Surrogate-model predictions

Compound  Functional  Remark  Work of separation [J/m²]
cubic LaRh₂ (110)/cubic La₂Hf₂O₇ (110) interface  ML-predicted r²SCAN+rVV10  this method failed a lab check: work of separation  1.3
hexagonal WC (10-10)/cubic MgRh₂O₄ (110) interface  ML-predicted r²SCAN+rVV10  this method failed a lab check: work of separation  2.96
cubic LuS (100)/scheelite-type CaZnF₄ (101) interface  ML-predicted r²SCAN+rVV10  this method failed a lab check: work of separation  1.52
face-centered cubic Al (100)/cubic Laves phase PrMg₂ (111) interface  ML-predicted r²SCAN+rVV10  -  2.13
tetragonal CuAl₂ (211)/trigonal MgBr₂ (0001) interface  ML-predicted r²SCAN+rVV10  this method failed a lab check: work of separation  0.26
trigonal Ta₂C (10-10)/cubic MgAg (100) interface  ML-predicted r²SCAN+rVV10  -  3.08
I4/mmm NbGa3(001) on Fd-3m LaRh2(110)  ML-predicted r²SCAN+rVV10  -  3.23
hexagonal TiSe (10-10)/cubic YSb (100) interface  ML-predicted r²SCAN+rVV10  -  0.46
P63/mmc AuSn(10-11) on Pm-3m RbCaF3(100)  ML-predicted r²SCAN+rVV10  this method failed a lab check: work of separation  0.45
cubic CoGa (110)/cubic spinel ZnAl₂S₄ (100) interface  ML-predicted r²SCAN+rVV10  this method failed a lab check: work of separation  0.88
cubic BaO (100)/cubic ZnGa₂O₄ (100) interface  ML-predicted r²SCAN+rVV10  -  1.09
AlB2-type ThNi₂ (10-10)/hexagonal MgTe (10-10) interface  ML-predicted r²SCAN+rVV10  this method failed a lab check: work of separation  1.58
Im-3m Mo(111) on P42/mnm IrO2(110)  ML-predicted r²SCAN+rVV10  -  3.75
CsCl-type ErMg (110)/trigonal CaMg₂Bi₂ (0001) interface  ML-predicted r²SCAN+rVV10  this method failed a lab check: work of separation  1.34
Immm V3B4(001) on P41212 Ti5Si4(101)  ML-predicted r²SCAN+rVV10  -  4.67
cubic Rb₂Se (110)/monoclinic YTaO₄ (001) interface  ML-predicted r²SCAN+rVV10  -  0.65
face-centered cubic Th (110)/M-GdNbO₄ (010) interface  ML-predicted r²SCAN+rVV10  this method failed a lab check: work of separation  1.54
B2 LiTl (110)/rhombohedral RbTmO₂ (10-14) interface  ML-predicted r²SCAN+rVV10  this method failed a lab check: work of separation  0.8
orthorhombic CaAg (010)/hexagonal TaSi₂ (0001) interface  ML-predicted r²SCAN+rVV10  -  2.03
tetragonal TaRu (111)/monoclinic Ni₃Sn₄ (100) interface  ML-predicted r²SCAN+rVV10  -  3.95
body-centered cubic Na (110)/cubic BAs (110) interface  ML-predicted r²SCAN+rVV10  this method failed a lab check: work of separation  1.02
hexagonal NbSe₂ (0001)/monoclinic Ni₃Sn₄ (20-1) interface  ML-predicted r²SCAN+rVV10  -  1
Pb (001) in contact with BN (0001) (layered boron nitride type)  ML-predicted r²SCAN+rVV10  this method failed its lab check  0.3
cubic TaN (100)/hexagonal Na₃Sb (0001) interface  ML-predicted r²SCAN+rVV10  this method failed a lab check: work of separation  0.64
cubic CdTe (100)/tetragonal Ba₂ZnN₂ (101) interface  ML-predicted r²SCAN+rVV10  -  1.11
Pnma PtSi(101) on R-3m KHoS2(0001)  ML-predicted r²SCAN+rVV10  this method failed a lab check: work of separation  0.42
rhombohedral Ti₅Al₂C₃ (0001)/cubic Pd₃Sn (110) interface  ML-predicted r²SCAN+rVV10  -  4.26
cubic YB₁₂ (111)/cubic LaMg₂ (111) interface  ML-predicted r²SCAN+rVV10  -  4.53
Ti(0001) on Ta2Si(101) (CuAl2 structure)  ML-predicted r²SCAN+rVV10  this method has passed no lab check, and failed one on pairs that react  4.81
P63/mmc PdTe(10-10) on Pm-3n V3Sb(110)  ML-predicted r²SCAN+rVV10  -  3.88
Ce (111) in contact with Si-terminated FeSi-type CoSi (111)  ML-predicted r²SCAN+rVV10  this method has passed no lab check, and failed one on pairs that react  3.61
MgCu2-type HfMo₂ (111)/hexagonal Dy (0001) interface  ML-predicted r²SCAN+rVV10  -  3.69